Approximate values from a learned model for possibly hypothetical materials.

formula; functional; remark; work of separation [J/m²]
interface between Au(111) and ZrSi(210) (FeB structure); ML-r2SCAN+rVV10; this method failed a lab check; 2.57
interface between Ni(001) and TiO2-ended BaTiO₃(001) (cubic perovskite structure); ML-r2SCAN+rVV10; this method failed a lab check; 2.09